Surrogate-model predictions for materials that may not exist

With ML-r2SCAN, we obtain for a (001)-oriented AgRhLaGe2 surface in P4/nmm, tetragonal a surface energy σ of 1.22 J/m^2.
With ML-r2SCAN, we obtain for Al2YLaO6 in Pmn21, orthorhombic a static dielectric constant ε0 of 20.9.
Calculations on Al2RbTlSi2O8 in R3, rhombohedral (temperature: 300) with ML-r2SCAN yield an isotopically pure average lattice thermal conductivity at room temperature (r2SCAN, BTE) of 1.32 W/m·K.
Calculations on F_{Se} in Zn2HgSe3 in Cc, monoclinic with an ML model of the study of a defect (r2SCAN+rVV10, against HSE06's band edges, with one trapped carrier's self-interaction removed) (remark: further charges may be stable) yield an E_form (mid-gap Fermi level, growth conditions favoring the defect) of 0.97 eV.
Calculations on SnBa2Se2S2 in P21/m, monoclinic with ML-r2SCAN and r2SCAN+rVV10 yield a static dielectric constant ε0 of 13.2.
With ML-r2SCAN, quasi-harmonic to first order, we obtain for MgCrVSc in F-43m, cubic a mean linear thermal expansion coefficient at room temperature from r2SCAN of 14.3 ppm/K.
With ML-r2SCAN+rVV10, we obtain for non-crystalline Zr0.43Ta0.33Ti0.24O2.165 (remark: a learned potential made the glass) a mass density (ρ) of 6.07 g/cm^3.
With ML-r2SCAN, we obtain for NiHf2C in Cmcm, orthorhombic a bulk modulus K of 183 GPa.
With ML-r2SCAN with HSE06 band edges, we obtain for Ni_{Sn} in AZTS in I-42m, tetragonal (remark: further charges may be stable) an ε(+1/0) − Ev of 0.26 eV.
Calculations on non-crystalline Si0.63Al0.29Te0.08O1.855 with ML-r2SCAN with HSE06's shift (remark: a learned potential made the glass; this method failed a lab check) yield an estimated Tauc bandgap Eg of 5.17 eV.
Calculations on Mg_{Cu} in CuGePS in R3m, rhombohedral with ML-r2SCAN with HSE06 band edges (remark: further charges may be stable) yield an ε(+1/0) − Ev of 0.57 eV.
Calculations on the (001) surface of Ca2Ce4HfN8 in I4/mmm with ML-r2SCAN yield an ionisation energy of 3.10 eV.
With ML-r2SCAN+rVV10 with HSE06 band edges, we obtain for I-43d Sc4C3(110) on F-43m AlP(110) a valence band offset Ev(Sc4C3) − Ev(AlP) of 1.73 eV.
With ML-r2SCAN with HSE06 band edges, we obtain for Cl_{O} in Au2BaO4 in I41/a, tetragonal (remark: further charges may be stable) an ε(+1/0) − Ev of 2.30 eV.
Calculations on Pt3W/Al2O3 with ML-r2SCAN (remark: a learned potential made the glass; this method failed a lab check) yield an effective metal work function of 5.01 eV.
With ML-r2SCAN+rVV10, we obtain for non-crystalline La0.56W0.25Hf0.19O1.97 (remark: a learned potential made the glass) a mass density (ρ) of 6.89 g/cm^3.
Calculations on Nb on Cu's site in La3CuGeSe7 in P63 (in the growth that favours it most) with ML-r2SCAN+rVV10 with HSE06 band edges (remark: further charges may be stable) yield a formation energy with the Fermi level at midgap of 1.79 eV.
With ML-r2SCAN+rVV10, we obtain for RhSnTe2 in P-3m1, trigonal an estimated E_gap of 0.00 eV.
Calculations on Rh (111) deposited on Nb-terminated NbB2 (0001) (aluminium diboride structure) with ML-r2SCAN+rVV10 (remark: this method failed a lab check) yield an interfacial work of separation of 6.16 J/m^2.
Calculations on Mo3IrLiO8 in P63mc, hexagonal with ML-r2SCAN and HSE06 yield an electronic dielectric constant of 7.17.
Calculations on an I41/amd Sn (110)/P4/nmm CaHBr (001) Schottky contact with ML-r2SCAN+rVV10 with HSE06 band edges (remark: this method failed a lab check) yield an n-type Schottky barrier height of 2.02 eV.
With ML-r2SCAN, we obtain for Sc8La3Ca4B10S5 in I4/mmm, tetragonal a heat of formation of -1.13 eV/atom.
Calculations on Al_{Zr} in zirconium(IV) fluoride in P21/c, monoclinic with ML-HSE06 (remark: further charges may be stable) yield an ε(0/−1) − Ev of 1.94 eV.
Calculations on Va_{S} in NpCdBa2S5 in Cmc21, orthorhombic with ML-HSE06 (remark: further charges may be stable) yield an ε(0/−1) − Ev of 2.07 eV.
Calculations on the NaSbO3/AgTa0.25Nb0.75O3 heterojunction, coherently strained to (001)-oriented CaZrO3 with an ML model of a dielectric-dependent hybrid with spin–orbit coupling (remark: this method failed a lab check) yield a conduction band offset Ec(AgTa0.25Nb0.75O3) − Ec(NaSbO3) of 0.72 eV.
Calculations on a (001)-oriented Sn7LaSe14 surface in P4/nmm, tetragonal with ML-r2SCAN+rVV10 yield a surface energy σ of 0.20 J/m^2.
With ML-r2SCAN+rVV10, we obtain for non-crystalline Al0.67La0.17Si0.16O1.58 (remark: a learned potential made the glass) a formation energy E_f of -3.29 eV/atom.
With ML-r2SCAN+rVV10 with HSE06 band edges, we obtain for Zr on Ho's site in CsHoZnTe3 in Cmcm (remark: further charges may be stable; 4f levels left out) an ε(+1/0) − Ev of 1.15 eV.
Calculations on NpBa2Cs3Se6 in Ima2, orthorhombic with ML-r2SCAN+rVV10 yield an effective mass (holes) of 5.5 m₀.
Calculations on a film of F-43m InSb (100) on F-43m DyNiSb (100) with ML-r2SCAN+rVV10 with HSE06 band edges (remark: 4f levels left out) yield a valence band offset Ev(InSb) − Ev(DyNiSb) of -0.12 eV.
With ML-r2SCAN, we obtain for Hf2TiCo3Bi6 in P4mm a bulk resistivity at room temperature of 31.2 uOhm cm.
With ML-HSE06 with spin–orbit coupling, we obtain for the AlGaN (Al content 93.75%)/In0.3125Al0.375Ga0.3125N heterojunction, coherently strained to (0001)-oriented Al0.625Ga0.375N (remark: this method failed a lab check) a valence band offset Ev(Al0.9375Ga0.0625N) − Ev(In0.3125Al0.375Ga0.3125N) of -0.83 eV.